Values estimated by a neural network (not calculations):

FeAgS [Pnma, #62]; ML-r2SCAN; C66: 25.5 GPa
RbNb2N7O6 [P-1]; ML-r2SCAN; C66: 12.4 GPa